AlAs/ZnSe0.4375Te0.5625 on InP(110) by ML-HSE06+SOC (remark: this method failed a lab check) => CBO (ZnSe₀.₄₃₇₅Te₀.₅₆₂₅ − AlAs) 0.06 eV
In0.25Ga0.75As0.875Sb0.125/CdS0.5Se0.5 on GaSb(001) by ML-HSE06+SOC (remark: this method failed a lab check) => CBO (CdS₀.₅Se₀.₅ − In₀.₂₅Ga₀.₇₅As₀.₈₇₅Sb₀.₁₂₅) 0.20 eV